Machine-learning estimates.

Q: What does ML-r2SCAN+U give for Sc9V3NO12 [P-3m1, trigonal]?
A: The C13 is 113 GPa.

Q: What does ML-DFT (r2SCAN) give for YHfPt4Ga2 [P-6m2, hexagonal]?
A: The reflectivity (550 nm) is 39.3 %.

Task: estimate the ML-HSE06 with spin–orbit coupling result for GaAs/In0.125Al0.875As0.5Sb0.5 on In0.9625Ga0.0375P(110).
Answer: predicted Eg(In0.125Al0.875As0.5Sb0.5) 1.32 eV

Task: estimate the ML-DFT (r2SCAN) result for SrRuGe3 [I4mm, tetragonal].
Answer: imaginary part of the interband dielectric function at 1.25 eV 37.4

Task: estimate the ML-r2SCAN+rVV10 result for Ba6As2P [P21/c, monoclinic].
Answer: imaginary part of the interband dielectric function at 1.25 eV 4.27

Task: estimate the ML-r2SCAN+rVV10 result for Sr2BeAs2 [P42/mcm].
Answer: hole DOS effective mass 0.97 m_e

Task: estimate the ML-r2SCAN+rVV10 result for a film of rhombohedral GeTe(11-20) on cubic Xe(111).
Answer: shortest nearest-neighbor distance across the interface 3.89 Å

Q: What does ML-DFT (r2SCAN) give for V2Ag4Au3 [C2/m, monoclinic]?
A: The net spin moment is 0.000 μB per atom.

Q: What does ML-DFT (r2SCAN) give for Y2PtAu3Ge4 [P-4m2]?
A: The reflectivity (450 nm) is 52.5 %.

Task: estimate the ML-r2SCAN+U result for MgV2O4 [Fddd].
Answer: F_vib(100 K) 72.6 meV/atom

Task: estimate the ML-r2SCAN+rVV10 result for LiRhCl2F4 [P-421m].
Answer: me* in the ab plane 10.5 m_e

Task: estimate the ML-r2SCAN+rVV10 and r2SCAN result for AgMg2InS4 [I-42m, tetragonal].
Answer: absolute infrared intensity of the most intense band 849 km/mol

Q: What does ML-r2SCAN+rVV10 give for a film of rhombohedral LaCuO3(10-14) on cubic LaZn(110)?
A: The contact potential difference Φ(LaCuO3) − Φ(LaZn) is 2.82 eV.

Task: estimate the ML-r2SCAN with spin–orbit coupling result for La3InGa2N6 [P31c].
Answer: energy separation of the spin-split conduction bands 0.0 meV

Task: estimate the ML-r2SCAN+rVV10 result for Ba3GaBi [C2/m].
Answer: density of states at the Fermi energy 0.326 per eV per atom

Task: estimate the ML-DFT (r2SCAN) result for InScNi4 [F-43m, cubic].
Answer: luminous transmittance T_lum for a 10 nm thin film 29.8 %